Estimates for ideal, clean interfaces

crystal & functional & remark & work of separation [J/m²] \\
\hline
P63/m Nb3Se4(11-20) on P-3m1 NiTe2(0001) & ML-predicted r2SCAN+rVV10 & - & 0.33 \\
fluorite-structured PbF$_2$ (111) covered by Ir (111) & ML-predicted r2SCAN+rVV10 & this method failed a lab check: a work of adhesion's change between two substrates & 0.86 \\
SiO$_2$ (001) (I$\bar{4}$2d)/PbS (100) (Fm$\bar{3}$m) stack & ML-predicted r2SCAN+rVV10 & - & 1.28 \\
ScPt$_3$ (100) (Pm$\bar{3}$m)/NiSb (10$\bar{1}$0) (P6$_3$/mmc) stack & ML-predicted r2SCAN+rVV10 & - & 2.43 \\
GeO$_2$ (100) (P4$_2$/mnm)/AgGaSe$_2$ (110) (I$\bar{4}$2d) stack & ML-predicted r2SCAN+rVV10 & - & 0.41 \\
I4/mcm Fe2B(101) on Fm-3m LaBi(100) & ML-predicted r2SCAN+rVV10 & - & 1.69 \\
Bi (01$\bar{1}$2) (R$\bar{3}$m)/Au (100) (Fm$\bar{3}$m) stack & ML-predicted r2SCAN+rVV10 & - & 1.6 \\
CaMg$_2$Sb$_2$ (10$\bar{1}$1) (P$\bar{3}$m1)/MgO (100) (Fm$\bar{3}$m) stack & ML-predicted r2SCAN+rVV10 & - & 0.51 \\
CoSi$_2$ (111) (Fm$\bar{3}$m)/ZrN (100) (Fm$\bar{3}$m) stack & ML-predicted r2SCAN+rVV10 & - & 2.34 \\
CrB (010) (Cmcm)/PtGe$_2$ (101) (Pnnm) stack & ML-predicted r2SCAN+rVV10 & - & 3.62 \\
Pd$_3$Te$_2$ (110) (Cmcm)/Rb$_2$S$_3$ (100) (Cmc2$_1$) stack & ML-predicted r2SCAN+rVV10 & this method failed a lab check: work of separation & 0.76 \\
IrGe (101) (Pnma)/WB (001) (I4$_1$/amd) stack & ML-predicted r2SCAN+rVV10 & - & 3.57 \\
SrTl (110) (Pm$\bar{3}$m)/BN (0001) (P6$_3$/mmc) stack & ML-predicted r2SCAN+rVV10 & this method failed a lab check: work of separation & 0.37 \\
Im-3m Nb(110) on Pnma MgB4(100) & ML-predicted r2SCAN+rVV10 & this method failed a lab check: work of separation & 3.17 \\
SrSi$_6$N$_8$ (100) (Imm2)/PbBrF (001) (P4/nmm) stack & ML-predicted r2SCAN+rVV10 & - & 0.58 \\
MgO$_2$H$_2$ (0001) (P$\bar{3}$m1)/MoTe$_2$ (0001) (P6$_3$/mmc) stack & ML-predicted r2SCAN+rVV10 & - & 0.23 \\
Im-3m Nb(111) on Pm-3m ZrRu(111) & ML-predicted r2SCAN+rVV10 & - & 6.2 \\
ScAl$_3$ (100) (Pm$\bar{3}$m)/InGaP$_2$ (001) (P$\bar{4}$m2) [zincblende (100)] stack & ML-predicted r2SCAN+rVV10 & this method failed a lab check: work of separation & 1.73 \\
HfC (100) (Fm$\bar{3}$m)/WN (10$\bar{1}$2) (P$\bar{6}$m2) stack & ML-predicted r2SCAN+rVV10 & - & 3.34 \\
SiGe (110) (F$\bar{4}$3m)/K$_2$O (110) (Fm$\bar{3}$m) stack & ML-predicted r2SCAN+rVV10 & - & 1.49 \\
Cu (100) (Fm$\bar{3}$m)/In (110) (I4/mmm) stack & ML-predicted r2SCAN+rVV10 & - & 2.1 \\
ScN (100) (Fm$\bar{3}$m)/MgH$_2$ (100) (P4$_2$/mnm) stack & ML-predicted r2SCAN+rVV10 & - & 0.8 \\
Nb$_2$GaC (0001) (P6$_3$/mmc)/SrCaSi (001) (Pnma) stack & ML-predicted r2SCAN+rVV10 & this method failed a lab check: work of separation & 2.1 \\
Pm-3m BaNbO3(111) on Fm-3m Na2Te(111) & ML-predicted r2SCAN+rVV10 & this method failed a lab check: work of separation & 0.6 \\